Estimated by a model fitted to DFT

At the ML-r2SCAN+rVV10 level, Bi₂O₂S(021) covered by YCuS₂(101) shows an interfacial work of separation of 1.1 J/m².
At the ML-r2SCAN+rVV10 level, Ti₂N(111) covered by ThNi₂(0001) shows an interfacial work of separation of 4.3 J/m².
According to ML-r2SCAN+rVV10, monoclinic ZrO₂(110) covered by Rb₂HgO₂(101) has an interfacial work of separation of 1.1 J/m².
At the ML-r2SCAN+rVV10 level, KCl(110) covered by FeNi(100) (remark: this method failed a lab check: work of separation) shows an interfacial work of separation of 0.7 J/m².
At the ML-r2SCAN+rVV10 level, Tc(101̄0) covered by Ta₄N₅(100) shows an interfacial work of separation of 3.5 J/m².
According to ML-r2SCAN+rVV10, KSnAs(101̄0) covered by KMgH₃(100) has an interfacial work of separation of 0.4 J/m².
According to ML-r2SCAN+rVV10, RbTmO₂(101̄4) covered by Mg(101̄1) (remark: this method failed a lab check: work of separation) has an interfacial work of separation of 0.8 J/m².
According to ML-r2SCAN+rVV10, P63/mmc Mg(0001) on Cmcm CaSO4(001) (remark: this method failed a lab check: work of separation) has an interfacial work of separation of 0.4 J/m².
According to ML-r2SCAN+rVV10, Pnnm CuSe2(010) on P63/mmc Ru(10-10) has an interfacial work of separation of 3 J/m².
At the ML-r2SCAN+rVV10 level, Nb₂O₅(100) covered by Re(101̄1) (remark: this method failed a lab check: work of separation) shows an interfacial work of separation of 2.1 J/m².
At the ML-r2SCAN+rVV10 level, TiSi₂(010) (Cmcm) covered by Pt₂Si(101) shows an interfacial work of separation of 3.4 J/m².
According to ML-r2SCAN+rVV10, hexagonal CdSe(101̄0) covered by hexagonal Co(101̄1) (remark: this method failed a lab check: work of separation) has an interfacial work of separation of 1.3 J/m².
At the ML-r2SCAN+rVV10 level, a Be(0001)/polar orthorhombic hafnia-type ZrO₂(210) stack (remark: this method failed a lab check: a work of adhesion's change between two substrates) shows an interfacial work of separation of 1.2 J/m².
According to ML-r2SCAN+rVV10, TaN(112̄0) (P6̄m2) covered by SrHg(100) has an interfacial work of separation of 2.1 J/m².
At the ML-r2SCAN+rVV10 level, P-4m2 CdZnTe2(100) [zincblende (110)] on I-42m Cu2CdSiTe4(001) shows an interfacial work of separation of 0.3 J/m².
At the ML-r2SCAN+rVV10 level, Cu₂SiS₃(010) covered by Na(110) (remark: this method failed a lab check: work of separation) shows an interfacial work of separation of 1.2 J/m².